Estimates only: a machine-learned model predicted what each named method would give, and no value below is a calculation or measurement. Some random noise has been added.

Checked the surrogate HSE06 complex binding energy (sum of the two neutral formation energies minus that of the neutral pair) for silicon containing substitutional Sn on the Si site and a single vanadium atom replacing Si as nearest neighbours and got about 1.0 eV.
For a vacant site bordered by three In in substitutional positions in silicon with interstitial Ru attached, the surrogate HSE06 neutral-interstitial binding energy is about 1.82 eV.
For the pairing energy (isolated neutral defects minus neutral pair, positive if bound) for the nearest-neighbour configuration of Sb occupying one O site and Ag at a site normally held by N in orthorhombic Si2N2O, the surrogate HSE06 value is 1.1 eV.
Surrogate HSE06 predicts the total binding energy (energy released on assembling the neutral cluster from isolated neutral defects) for the N2B2V complex in Si to be 6.45 eV.
Our surrogate HSE06 estimate of the complex binding energy (sum of the two neutral formation energies minus that of the neutral pair) for the nearest-neighbour configuration of Cd on the Hf sublattice and H at a site normally held by O in polar orthorhombic HfO2 is 1.7 eV.
Property: sequential binding energy (energy with which the preformed neutral cluster holds one further neutral interstitial); system: interstitial Nb held at a vacant site bordered by two Sn in substitutional positions in Ge (Fd-3m); surrogate HSE06 value: about 2.0 eV.
The segregation energy per atom (most stable interface position minus a position inside the semiconductor) for an extra Hf atom between lattice sites sitting between the Cd film and the SiGe(110) surface (remark: an idealized interface), according to surrogate r2SCAN, is -2.4 eV.
The surrogate r2SCAN segregation energy (best interface site versus semiconductor bulk, negative values favour pile-up) for one C atom in place of a host Si atom at an interface site in the YGe/Si(001) stack (remark: an idealized interface) is -0.5 eV.
Evaluating the pairing energy (isolated neutral defects minus neutral pair, positive if bound) for H at a site normally held by O and an extra Mo atom between lattice sites side by side in rhombohedral LaAlO3 with surrogate HSE06 gives 3.9 eV.
The surrogate r2SCAN number for the relaxed work of adhesion of NiAl(110) on VSi-ended V3Si(001) (A15 structure) with a sheet density of 1.4e15 F atoms per cm² where the two meet (remark: not checked against measurements) is 0.4 J/m2.
Note on Sb(0001)/C54-type TiSi2(001) with O at 3/4 monolayer coverage between film and substrate (remark: this method has passed no lab check, and failed one on pairs that react): interfacial work of separation with surrogate r2SCAN+rVV10 is 0.58 J/m2.
The entry for a single CV defect in silicon with the N_i defect attached records the surrogate HSE06 interstitial binding energy (relative to the existing neutral cluster and a distant neutral interstitial, positive if bound) as 4.6 eV.
With surrogate HSE06, the binding energy (cost of moving the two defects far apart, all species neutral) for the In_Ti substitutional defect directly beside the Fe_i defect in tetragonal SrTiO3 is 3.26 eV.
The surrogate HSE06 data give the neutral complex binding energy for a pair of adjacent defects in Ge comprising Co occupying one Ge site and the Br-on-Ge substitution as 1.36 eV.
